Surrogate-model predictions

When Pd4Se (001) grown on MgIn2S4 (100) is calculated with surrogate r²SCAN+rVV10 (remark: this method failed a lab check: work of separation), the interfacial work of separation is 2.12 J/m². We ran surrogate r²SCAN+rVV10 on P-3m1 Ta2C(10-10) on Pm-3m MgAg(110) and found that its interfacial work of separation is 3.05 J/m².